Estimated by a model fitted to DFT

| Crystal | Theory | Remark | Work of separation [J m⁻²] |
|---|---|---|---|
| Sn-ended zirconium tin carbide (0001) with an AgMg(110) overlayer | estimated r2SCAN+rVV10 | this method has passed no lab check, and failed one on pairs that react | 1.96 |
| copper disulfide (100) [Pa-3] grown on CuAu(001) [P4/mmm] | estimated r2SCAN+rVV10 | - | 1.99 |
| yttrium dodecaboride (110) [Fm-3m] grown on zinc hexafluorostannate (01-12) [R-3] | estimated r2SCAN+rVV10 | this method failed a lab check: work of separation | 1.12 |
| La(001) on B-ended HfB2(0001) (aluminium diboride structure) | estimated r2SCAN+rVV10 | this method has passed no lab check, and failed one on pairs that react | 4.41 |